Estimates, from a fitted model

Columns: ML-estimated Debye temperature Θ_D [kelvins]; ML-estimated enthalpy of formation from the elements [eV/atom]; ML-estimated volume per atom [Å³]
B2CCo2Y 533 -0.49 10.9
Pd3Sb6.11Te0.89 210 -0.35 23
HfIr2Mo4O20Ti 322 -2.04 15.0
ScPtSi 312 -1.20 16.3
monoclinic Cd2ClO3 (space group P21/c) 238 -1.13 16.3
Ag9Al3Rb2Te10 139 -0.44 29
cubic GaPd2V (space group Fm-3m) 237 -0.43 14.4
Ir0.5568S0.0232Rh0.36Se2 243 -0.44 18.8
cubic B6Mn21Sn2 (space group Fm-3m) 464 -0.19 11.3
Mg(InTe2)2 167 -0.59 34
In5Pt3Y2 226 -0.77 21
H2Zn 326 0.04 11.1
CuHfIr 289 -0.61 15.6
K2O8SrW2 259 -2.53 17.1
B9GeRe3 606 -0.28 8.9
B10Fe (space group P-1) 1150 -0.16 7.1
Sr2CuTe0.73Mo0.27O6 406 -2.23 12.5
CoCsIn 118 -0.01 36
MnO2P2Sr2Zn2 290 -1.63 16.9
Na1.14Al0.98Si0.86Ga0.014 360 -0.15 23
PSiZn 441 -0.29 18.7
GaSnW0.1Mo0.9O6 559 -2.00 11.1
CaLiPS4 320 -1.27 22
As4Mn2V3 340 -0.51 15.6
CeNi2P1.04Ge0.96 343 -0.92 15.8
Al5Nd3O12 631 -3.62 11.4
Ca2PrB2Sb4As2 253 -0.66 23
In3P11Sr10Tm3 278 -1.19 27
ZnAs1.85Sb0.15 292 -0.23 23
Cr2AlN (space group P63/mmc) 610 -0.52 11.2
Pd2Yb 213 -0.84 17.7
SiZn 408 0.01 17.0